1. V6GaSi [#200]: ML-r2SCAN plasma frequency 3.2 eV
2. TiRuGa [#107]: ML-r2SCAN plasma frequency 2.8 eV
3. Y4AlAgSn5Pd3 [#67]: ML-r2SCAN plasma frequency 3.0 eV
4. Y6PtCu2 [#46]: ML-r2SCAN plasma frequency 1.7 eV
5. MoTaS4 [#14]: ML-r2SCAN plasma frequency 2.1 eV
6. Ba5Sr10Ca16La2 [I-4]: ML-r2SCAN plasma frequency 1.2 eV
7. La2Co2In [#65]: ML-r2SCAN plasma frequency 2.8 eV
8. NbZn5GaAg2Pd [Imma]: ML-r2SCAN plasma frequency 4.0 eV